Estimated by a model fitted to DFT

{"compound": "Pnma Co₂Si(101) covered by Pbcn Mo₂C(010)", "method": "surrogate r²SCAN+rVV10", "work of separation (WoS) [J/m2]": 4.97}
{"compound": "Fd3̄m LaMg₂(110) covered by Pa3̄ PdSb₂(110)", "method": "surrogate r²SCAN+rVV10", "work of separation (WoS) [J/m2]": 2.81}
{"compound": "Pm-3m YAg(110) on Pna21 ZnSiN2(010)", "method": "surrogate r²SCAN+rVV10", "remark": "this method failed a lab check: work of separation", "work of separation (WoS) [J/m2]": 2.23}
{"compound": "R3̄c Ni₃C(011̄2) covered by P6₃mc Ru₇B₃(101̄0)", "method": "surrogate r²SCAN+rVV10", "work of separation (WoS) [J/m2]": 4.87}
{"compound": "P6₂22 NbSi₂(101̄0) covered by Fm3̄m Pt(110)", "method": "surrogate r²SCAN+rVV10", "work of separation (WoS) [J/m2]": 6.18}
{"compound": "R3̄m SrSn₂As₂(0001) covered by Pm3̄m YAg(110)", "method": "surrogate r²SCAN+rVV10", "work of separation (WoS) [J/m2]": 1.31}
{"compound": "Ir(111) bonded to HfC(110)", "method": "surrogate r²SCAN+rVV10", "remark": "this method has passed no lab check, and failed one on pairs that react", "interfacial cleavage energy [J/m2]": 4.98}
{"compound": "R3m MoS₂(0001) covered by Pm3̄m NbIr₃(111)", "method": "surrogate r²SCAN+rVV10", "remark": "this method failed a lab check: work of separation", "work of separation (WoS) [J/m2]": 1.66}
{"compound": "P4₂/nmc ZrO₂(100) covered by P2/c InTaO₄(110)", "method": "surrogate r²SCAN+rVV10", "work of separation (WoS) [J/m2]": 2.79}
{"compound": "Fm3̄m NaH(100) covered by P1̄ HfZrO₄(001) [baddeleyite (001)]", "method": "surrogate r²SCAN+rVV10", "work of separation (WoS) [J/m2]": 0.88}
{"compound": "P2₁ HfZrO₄(001) [ferroelectric hafnia (100)] covered by I4/mmm In(001)", "method": "surrogate r²SCAN+rVV10", "remark": "this method failed a lab check: work of separation", "work of separation (WoS) [J/m2]": 0.55}
{"compound": "CuPd(110) bonded to diamond-structured C(001)", "method": "surrogate r²SCAN+rVV10", "remark": "this method failed its lab check", "interfacial cleavage energy [J/m2]": 3.25}
{"compound": "P3̄m1 HfSe₂(0001) covered by P3₁21 IrGe₄(101̄1)", "method": "surrogate r²SCAN+rVV10", "remark": "this method failed a lab check: work of separation", "work of separation (WoS) [J/m2]": 0.35}
{"compound": "F-43m ScNiSb(110) on Ama2 Sr2SnS4(010)", "method": "surrogate r²SCAN+rVV10", "work of separation (WoS) [J/m2]": 1.16}
{"compound": "F4̄3m CdSe(100) covered by Fm3̄m Co₂MnGe(100)", "method": "surrogate r²SCAN+rVV10", "remark": "this method failed a lab check: work of separation", "work of separation (WoS) [J/m2]": 2.06}
{"compound": "Fddd Sc₂Te₃(001) covered by P6₃/mmc MoS₂(0001)", "method": "surrogate r²SCAN+rVV10", "work of separation (WoS) [J/m2]": 0.26}
{"compound": "Fm-3m PtIn2(111) on P42/mnm TiO2(101)", "method": "surrogate r²SCAN+rVV10", "remark": "this method failed a lab check: work of separation", "work of separation (WoS) [J/m2]": 0.71}
{"compound": "I4̄2d AgAlS₂(101) covered by Cmcm LaRh(001)", "method": "surrogate r²SCAN+rVV10", "remark": "this method failed a lab check: work of separation", "work of separation (WoS) [J/m2]": 1.84}
{"compound": "P3̄m1 NiTe₂(0001) covered by P6₃/mmc Sr(0001)", "method": "surrogate r²SCAN+rVV10", "work of separation (WoS) [J/m2]": 1.48}
{"compound": "Cmc2₁ Si₂N₂O(110) covered by I4/mcm Mo₅Si₃(101)", "method": "surrogate r²SCAN+rVV10", "remark": "this method failed a lab check: work of separation", "work of separation (WoS) [J/m2]": 2.67}
{"compound": "P6₃/mmc Mg(101̄1) covered by Fm3̄m LaH₂(110)", "method": "surrogate r²SCAN+rVV10", "work of separation (WoS) [J/m2]": 1.08}
{"compound": "Pm3̄m AuZn(110) covered by P6/mmm AlB₂(101̄2)", "method": "surrogate r²SCAN+rVV10", "work of separation (WoS) [J/m2]": 2.03}
{"compound": "P4mm PbTiO₃(100) covered by P3₁21 Se(101̄0)", "method": "surrogate r²SCAN+rVV10", "work of separation (WoS) [J/m2]": 0.42}
{"compound": "I4/mmm CaO₂(001) covered by P4₁2₁2 Ti₅Si₄(001)", "method": "surrogate r²SCAN+rVV10", "remark": "this method failed a lab check: work of separation", "work of separation (WoS) [J/m2]": 6.69}
{"compound": "P6₃/mmc Na₃P(101̄0) covered by Pmmn TaNi₃(001)", "method": "surrogate r²SCAN+rVV10", "remark": "this method failed a lab check: work of separation", "work of separation (WoS) [J/m2]": 1.53}
{"compound": "I4₁/amd ZrSiO₄(110) covered by P2₁3 RhSi(100)", "method": "surrogate r²SCAN+rVV10", "remark": "this method failed a lab check: work of separation", "work of separation (WoS) [J/m2]": 0.71}
{"compound": "I4/m Ta4N5(001) on Cmcm VB(010)", "method": "surrogate r²SCAN+rVV10", "work of separation (WoS) [J/m2]": 3.24}
{"compound": "Pt3Sn(111) on Ta2C(01−12) (anti-CdI2 structure)", "method": "surrogate r²SCAN+rVV10", "remark": "this method has passed no lab check, and failed one on pairs that react", "interfacial cleavage energy [J/m2]": 3.95}
{"compound": "P2₁/c Ba₂Bi₂O₅(101̄) covered by P3̄m1 SrZn₂As₂(0001)", "method": "surrogate r²SCAN+rVV10", "work of separation (WoS) [J/m2]": 0.81}
{"compound": "P4₂/ncm AuBr(001) covered by P6/mmm YSi₂(101̄0)", "method": "surrogate r²SCAN+rVV10", "remark": "this method failed a lab check: work of separation", "work of separation (WoS) [J/m2]": 0.29}
{"compound": "P6₃/mmc MoS₂(0001) covered by Pm3̄m ErMg(100)", "method": "surrogate r²SCAN+rVV10", "remark": "this method failed a lab check: work of separation", "work of separation (WoS) [J/m2]": 1.99}
{"compound": "F4̄3m ZnSe(111)A covered by R3̄m Bi(0001)", "method": "surrogate r²SCAN+rVV10", "remark": "this method failed a lab check: work of separation", "work of separation (WoS) [J/m2]": 0.41}